Estimates from a network trained on simulations for real and hypothetical materials (not calculations).

Calculations on Cs3Rb2Ge30Te40 (Pmmn, orthorhombic) with ML-r²SCAN+rVV10 yield a G of 11.4 GPa.